Calculated results with some random noise added

With approximate HSE, we obtain for nitrogen substituting for oxygen complexed with a vacancy on the oxygen sublattice in m-HfO<sub>2</sub> a binding energy of the complex (isolated defects minus complex) for N<sub>O</sub>[1-] + V<sub>O</sub>[1-] ⇌ (N<sub>O</sub>–V<sub>O</sub>)[2-] of 0.07 eV.

With approximate HSE, we obtain for substitutional germanium complexed with substitutional platinum in diamond cubic Si a binding energy of the complex (isolated defects minus complex) for Fermi level at the valence band maximum of 0.01 eV.

With approximate HSE, we obtain for calcium substituting for zirconium complexed with nitrogen substituting for oxygen in baddeleyite (ZrO<sub>2</sub>) (remark: the host may rearrange around N_O(+3)) a binding energy of the complex (isolated defects minus complex) for Ca<sub>Zr</sub>[2-] + N<sub>O</sub>[3+] ⇌ (Ca<sub>Zr</sub>–N<sub>O</sub>)[1+] of 2.79 eV.